orthorhombic As₂S₃ (Pnma, orthorhombic) was studied in ML-r2SCAN+rVV10 shifted to the HSE06 gap, where its direct optical absorption onset E_onset at 1 μm⁻¹ equals 1.93 eV.
LiMnCrS3 (P21) was studied in ML-r2SCAN shifted to the HSE06 gap, where its direct optical absorption onset E_onset at 1 μm⁻¹ equals 1.92 eV.
tetragonal FeTeO₄Cl (P4/nmm, tetragonal) was studied in ML-r2SCAN+U shifted to the HSE06 gap, where its direct optical absorption onset E_onset at 1 μm⁻¹ equals 3.48 eV.
Within ML-r2SCAN+rVV10 shifted to the HSE06 gap, monoclinic Bi₂URb₂S₆ (C2/m, monoclinic) is found to have a direct optical absorption onset E_onset at 1 μm⁻¹ of 3.22 eV.
Within ML-r2SCAN+rVV10 shifted to the HSE06 gap, orthorhombic ordered LiI₀.₂₅Br₀.₅Cl₀.₂₅ (Pmn2₁, orthorhombic) is found to have a direct optical absorption onset E_onset at 1 μm⁻¹ of 5.86 eV.
Within ML-r2SCAN shifted to the HSE06 gap, orthorhombic Ti₄Hg₃RaO₁₂ (Pmma, orthorhombic) is found to have a direct optical absorption onset E_onset at 1 μm⁻¹ of 3.35 eV.
monoclinic PaSr₂RbO₆ (P2₁/c, monoclinic) was studied in ML-r2SCAN shifted to the HSE06 gap, where its direct optical absorption onset E_onset at 1 μm⁻¹ equals 3.96 eV.
orthorhombic SnCdAu₂S₄ (Pna2₁, orthorhombic) was studied in ML-r2SCAN shifted to the HSE06 gap, where its direct optical absorption onset E_onset at 1 μm⁻¹ equals 1.92 eV.
monoclinic MnAg₂Cl₅ (Cm, monoclinic) was studied in ML-r2SCAN+U shifted to the HSE06 gap, where its direct optical absorption onset E_onset at 1 μm⁻¹ equals 1.29 eV.
Mn4SnH2Si4B2O18 (P-1) was studied in ML-r2SCAN+U shifted to the HSE06 gap, where its direct optical absorption onset E_onset at 1 μm⁻¹ equals 5.31 eV.
Within ML-r2SCAN shifted to the HSE06 gap, K3Na9W2Se6O30 (P-1) is found to have a direct optical absorption onset E_onset at 1 μm⁻¹ of 5.64 eV.
monoclinic Ga₉Mg₂Gd₇Li₁₄O₃₃ (P2/m, monoclinic) was studied in ML-r2SCAN shifted to the HSE06 gap, where its direct optical absorption onset E_onset at 1 μm⁻¹ equals 5.47 eV.
Within ML-r2SCAN+rVV10 shifted to the HSE06 gap, triclinic C₂₄H₄₈Bi₂O₂ (P1̄, triclinic) is found to have a direct optical absorption onset E_onset at 1 μm⁻¹ of 4.29 eV.
triclinic AlNaSi₃O₈ (P1̄, triclinic) was studied in ML-r2SCAN shifted to the HSE06 gap, where its direct optical absorption onset E_onset at 1 μm⁻¹ equals 7.75 eV.
orthorhombic SrYKSe₃ (Cmcm, orthorhombic) was studied in ML-r2SCAN+rVV10 shifted to the HSE06 gap, where its direct optical absorption onset E_onset at 1 μm⁻¹ equals 3.23 eV.
Within ML-r2SCAN+U+rVV10 shifted to the HSE06 gap, Rb3CdCl5 (I4/mcm) is found to have a direct optical absorption onset E_onset at 1 μm⁻¹ of 5.02 eV.
Within ML-r2SCAN+U shifted to the HSE06 gap, monoclinic V₃Ge₄O₁₄ (Cm, monoclinic) is found to have a direct optical absorption onset E_onset at 1 μm⁻¹ of 2.72 eV.
Mg9Be12CuTe25Au (P21/m) was studied in ML-r2SCAN shifted to the HSE06 gap, where its direct optical absorption onset E_onset at 1 μm⁻¹ equals 1.45 eV.
orthorhombic IrSCl (Pmmn, orthorhombic) was studied in ML-r2SCAN+rVV10 shifted to the HSE06 gap, where its direct optical absorption onset E_onset at 1 μm⁻¹ equals 1.21 eV.
Within ML-r2SCAN shifted to the HSE06 gap, GaF3 (Fd-3m) is found to have a direct optical absorption onset E_onset at 1 μm⁻¹ of 8.26 eV.
cubic Cd₃S₄ (Fd3̄m, cubic) was studied in ML-r2SCAN shifted to the HSE06 gap, where its direct optical absorption onset E_onset at 1 μm⁻¹ equals 1.71 eV.
triclinic O₁₂H₁₂BBrCa₈Pb (P1̄, triclinic) was studied in ML-r2SCAN+rVV10 shifted to the HSE06 gap, where its direct optical absorption onset E_onset at 1 μm⁻¹ equals 4.96 eV.
Within ML-r2SCAN shifted to the HSE06 gap, monoclinic SrBePO₄F (Cc, monoclinic) is found to have a direct optical absorption onset E_onset at 1 μm⁻¹ of 8.76 eV.
triclinic C₁₀H₁₂N₂O₁₁S₂Cr (P1̄, triclinic) was studied in ML-r2SCAN+rVV10 shifted to the HSE06 gap, where its direct optical absorption onset E_onset at 1 μm⁻¹ equals 2.70 eV.
monoclinic Ga₂MgBr₈ (C2/m, monoclinic) was studied in ML-r2SCAN+rVV10 shifted to the HSE06 gap, where its direct optical absorption onset E_onset at 1 μm⁻¹ equals 4.21 eV.
cubic Bi₃Ra₄NaO₁₂ (Im3̄m, cubic) was studied in ML-r2SCAN shifted to the HSE06 gap, where its direct optical absorption onset E_onset at 1 μm⁻¹ equals 2.23 eV.
monoclinic K₃HS₂O₈ (C2/m, monoclinic) was studied in ML-r2SCAN shifted to the HSE06 gap, where its direct optical absorption onset E_onset at 1 μm⁻¹ equals 8.81 eV.
tetragonal PuPaRb₂O₆ (P4/mmm, tetragonal) was studied in ML-r2SCAN shifted to the HSE06 gap, where its direct optical absorption onset E_onset at 1 μm⁻¹ equals 3.22 eV.
Within ML-r2SCAN+U shifted to the HSE06 gap, monoclinic LaNaCs₂O₄ (P2₁/m, monoclinic) is found to have a direct optical absorption onset E_onset at 1 μm⁻¹ of 4.12 eV.
monoclinic O₉H₂₄Co₂N₂ (P2/c, monoclinic) was studied in ML-r2SCAN+rVV10 shifted to the HSE06 gap, where its direct optical absorption onset E_onset at 1 μm⁻¹ equals 4.93 eV.
tetragonal InTl₂KCl₆ (I4/m, tetragonal) was studied in ML-r2SCAN shifted to the HSE06 gap, where its direct optical absorption onset E_onset at 1 μm⁻¹ equals 4.83 eV.
Within ML-r2SCAN shifted to the HSE06 gap, SrYCd8AgSe6S5 (P21/c) is found to have a direct optical absorption onset E_onset at 1 μm⁻¹ of 1.96 eV.